LiMg3Pd(PO4)3 (Cm) was studied in ML-r2SCAN+rVV10, where its estimated direct gap Eg^dir equals 1.36 eV.

rhombohedral RbGdTe2 (rubidium gadolinium telluride) (R-3m) was studied in ML-hybrid DFT (HSE06), where its estimated direct gap Eg^dir equals 2.40 eV.

monoclinic MoSi2O7 (C2) was studied in ML-DFT (r2SCAN), where its estimated direct gap Eg^dir equals 3.27 eV.

rhombohedral K3TaSe3S (R3m) was studied in ML-hybrid DFT (HSE06), where its estimated direct gap Eg^dir equals 3.13 eV.